Estimates for ideal, clean interfaces

Task: estimate the surrogate r²SCAN+rVV10 result for a CaF₂(111)/Mg₂Si(111) stack.
Answer: interfacial work of separation 0.5 J/m2

Q: What does surrogate r²SCAN+rVV10 give for an Ir₄Si₅(001)/V₃Sn(111) stack?
A: The interfacial work of separation is 4.5 J/m2.

Q: What does surrogate r²SCAN+rVV10 give for a Ru(101̄1)/Nb₅Si₃(100) stack?
A: The interfacial work of separation is 5.1 J/m2.

Q: What does surrogate r²SCAN+rVV10 give for a Rh(110)/CaTe(100) stack (remark: this method failed a lab check: work of separation)?
A: The interfacial work of separation is 1.7 J/m2.

Task: estimate the surrogate r²SCAN+rVV10 result for I41/amd Sn(110) on P-3m1 SrMg2N2(10-11) (remark: this method failed a lab check: work of separation).
Answer: interfacial work of separation 0.8 J/m2

Task: estimate the surrogate r²SCAN+rVV10 result for a TbAs(100)/AlGaAs₂(100) [zincblende (110)] stack (remark: this method failed a lab check: work of separation).
Answer: interfacial work of separation 0.8 J/m2

Task: estimate the surrogate r²SCAN+rVV10 result for a Rh₂P(100)/LaZn(100) stack.
Answer: interfacial work of separation 4.6 J/m2

Task: estimate the surrogate r²SCAN+rVV10 result for a RbBr(110)/KLaTe₂(101̄4) stack.
Answer: interfacial work of separation 0.3 J/m2